Machine-learning estimates, not calculations

film of Fm-3m Ir(111) on Imm2 Cu2GeTe3(121)
functional: surrogate r2SCAN+rVV10
work of separation: 2.6 J/m²

film of P21/c Pd7Se2(10-1) on I4/mmm Sr4P2O(001)
functional: surrogate r2SCAN+rVV10
remark: this method failed a lab check: work of separation
work of separation: 1.87 J/m²

film of Fd-3m SrPd2(111) on P-6m2 TaN(10-10)
functional: surrogate r2SCAN+rVV10
work of separation: 1.95 J/m²

film of I4/m Ti4O5(101) on Im-3m Li(110)
functional: surrogate r2SCAN+rVV10
work of separation: 2.02 J/m²

film of Im-3m Cr(110) on P-6m2 MoC(10-10)
functional: surrogate r2SCAN+rVV10
work of separation: 5.82 J/m²

film of Fm-3m PaN(100) on I-42d CuBS2(101)
functional: surrogate r2SCAN+rVV10
remark: this method failed a lab check: work of separation
work of separation: 1.72 J/m²

film of Pmmn CuTe(001) on I41/amd Sn(110)
functional: surrogate r2SCAN+rVV10
work of separation: 0.57 J/m²

I4/mcm Nb5Ge3(110) on Fm-3m Rb2TeCl6(110)
functional: surrogate r2SCAN+rVV10
remark: this method failed a lab check: work of separation
work of separation: 1.44 J/m²

P63/mmc Lu(10-10) on R-3m RbTmS2(0001)
functional: surrogate r2SCAN+rVV10
remark: this method failed a lab check: work of separation
work of separation: 0.23 J/m²

Y(0001)–N-terminated MoN(11−20) interface
functional: surrogate r2SCAN+rVV10
remark: this method has passed no lab check, and failed one on pairs that react
work of separation: 3.65 J/m²

film of P41212 SiO2(101) on R-3m MgAl2Se4(0001)
functional: surrogate r2SCAN+rVV10
work of separation: 1.03 J/m²

film of Cmcm ZrSi2(010) on P2/c InTaO4(110)
functional: surrogate r2SCAN+rVV10
remark: this method failed a lab check: work of separation
work of separation: 2.44 J/m²

R-3m Bi(0001) on Im-3m V(100)
functional: surrogate r2SCAN+rVV10
work of separation: 1.93 J/m²

film of I41/amd YPO4(110) on P41212 SiO2(001)
functional: surrogate r2SCAN+rVV10
work of separation: 1.91 J/m²

film of Pm-3m VIr3(100) on P63/m Nb3Te4(10-10)
functional: surrogate r2SCAN+rVV10
work of separation: 2.61 J/m²

film of Pm-3m VRh3(111) on P-3m1 SrMg2As2(0001)
functional: surrogate r2SCAN+rVV10
remark: this method failed a lab check: work of separation
work of separation: 1.94 J/m²